Learned estimates of DFT results for real and hypothetical materials.

MoGdSr2O6 [I4/mmm, tetragonal] by ML-r2SCAN+U → formation energy from the elements -3.01 eV/atom
cubic AlAs (110)/cubic SrTiO3 (100), coincidence cell 4 by ML-r2SCAN+rVV10 with HSE06 band edges → ΔEv (AlAs relative to SrTiO3) 2.67 eV